Rough figures, taken from calculations and perturbed at random.

Modelling the AlN-on-GaN(0001) heterointerface with approximate r²SCAN, one finds that the VBO (AlN relative to GaN) is about -0.5 eV.
According to approximate r²SCAN, the VBO (Ge relative to Si0.25Ge0.75) for the interface of Ge on Si0.25Ge0.75(001) (remark: the alloy is an ordered stand-in) equals about 0.16 eV.
Using approximate HSE, we find that the VBO (Al0.25Ga0.75N relative to GaN) for the Al0.25Ga0.75N-on-GaN(0001) heterointerface is -0.12 eV.
What does approximate HSE give for the VBO (GaAs relative to Ge) of the interface of GaAs on Ge(110)? -0.27 eV.
Our approximate HSE estimate of the VBO (Ge relative to Si) for the interface of Ge on Si(111) is about 1.0 eV.
